Sr3Ag4In2 (C2/m) | ML-r2SCAN | estimated band-gap energy 0.00 eV
Ba2MgBr4Cl2 (Pnn2) | ML-r2SCAN+rVV10 | effective mass of electrons 0.51 mₑ
monolayer HfS2 on ZrSiSe | ML-r2SCAN+rVV10 with HSE06 band edges (remark: this method failed a lab check) | n-type Schottky barrier 0.29 eV
Rb4GePd2Pt4Se11 (Fmmm) | ML-r2SCAN+rVV10 | effective mass of electrons 0.78 mₑ
Th2HfIn (P2/m), neutral Th vacancy, Th-rich | ML-r2SCAN | E_form 1.89 eV
SbAsS3 (Pnma), at 300 K | ML-r2SCAN+rVV10 | monoisotopic lattice thermal conductivity 1.32 W m-1 K-1
Rb4MnBr6 (R-3c) | ML-r2SCAN+U+rVV10 and HSE06 | low-frequency dielectric constant 5.83
Sc8CNb3 (P3m1) | ML-r2SCAN+rVV10 | B0 82 GPa
Na2ZnB6 (P4/mmm), (1 1 0) surface plane | ML-r2SCAN | workfunction 3.37 eV
Sr2BiFeO6 (P2_1/c), V_O (q = 0) center, O-rich | ML-r2SCAN | E_form 2.10 eV
zircon-type tantalum borate | ML-r2SCAN | orientation-averaged linear expansion coefficient α(300 K) 2.9 ppm/°C
Zn3InGaTe2Se4 (R3) | ML-HSE06 | optical permittivity ε_opt 6.96
Ti2Nb3Si (P63/mmc), (10-11) surface | ML-r2SCAN+rVV10 | surface formation energy 2.46 J m⁻²
interface of SrHfO3 with YIn0.5Sc0.5O3 (substrate: SrTiO3(001)) | an ML model of a dielectric-dependent hybrid + spin-orbit coupling (remark: this method failed a lab check) | band offset VBM(SrHfO3) − VBM(YSc0.5In0.5O3) -0.41 eV
interface of InP0.5625As0.4375 with Ga0.6875In0.3125P (substrate: In0.9375Ga0.0625P(001)) | ML-HSE06 + spin-orbit coupling (remark: this method failed a lab check) | band offset CBM(In0.3125Ga0.6875P) − CBM(InAs0.4375P0.5625) 0.44 eV
PdSi(101) (Pnma)/NaRhO2(10-14) (R-3m) interface | ML-r2SCAN+rVV10 with HSE06 band edges (remark: this method failed a lab check) | n-type Schottky barrier 1.91 eV
Y3Ag4Te9Au2 (R3m) | ML-PBEsol | resistivity ρ at 300 K 93 μΩ cm
Sr3Al3P5 (R-3c), V_Sr center, growth conditions most conducive to defect formation | ML-r2SCAN+rVV10 with HSE06 band edges (remark: further charges may be stable) | formation energy with the Fermi level at midgap 1.34 eV
MgZnP2S6 (P-31c), (10-12) surface plane | ML-r2SCAN+rVV10 | ionisation energy 6.24 eV
Rb2MgH4 (Pnma), (112) surface, from the bulk band edges | ML-HSE06 | ionisation energy 5.39 eV
Ga5TiO9F (C2/m) | ML-r2SCAN | effective mass of electrons 1.66 mₑ
FeVSbO6 (P4_2nm) | ML-HSE06 | estimated band-gap energy 2.79 eV
C8H14F2O5 (P-1) | ML-HSE06 | optical permittivity ε_opt 2.21
LiAlO2(100) with a CuPd(110) overlayer | ML-r2SCAN+rVV10 with HSE06 band edges | n-type Schottky barrier 2.71 eV
NiWO4(010) (P2/c) on top of CaF2(110) (Fm-3m) | ML-r2SCAN+rVV10 (remark: this method failed a lab check) | interface separation energy 0.81 J m⁻²
LaAlN (P4/nmm) | ML-r2SCAN+rVV10 | B0 101 GPa
CaZn11Ge (C2/m), (2 0 1) surface plane | ML-r2SCAN | workfunction 4.01 eV
amorphous Si28.4Sr8.5O58.7N4.4 | ML-HSE06 (remark: a learned potential made the glass) | estimated bandgap with tail states 4.79 eV
Cd2NF (Fd-3m), Li on Cd's site, in the growth that favours it most | ML-r2SCAN with HSE06 band edges (remark: further charges may be stable) | formation energy with the Fermi level at midgap 2.03 eV
interface of Ga0.75In0.25As with Al0.6875In0.3125P (substrate: InP(001)) | ML-HSE06 + spin-orbit coupling (remark: this method failed a lab check) | band offset VBM(In0.25Ga0.75As) − VBM(In0.3125Al0.6875P) 0.62 eV
Zr (zirconium) (P6_3/mmc), dilute solid solution of manganese | ML-r2SCAN | heat of solution with respect to the pure elemental solute 0.36 eV
RuPtN (Cmcm) | ML-r2SCAN | plasma energy 5.75 eV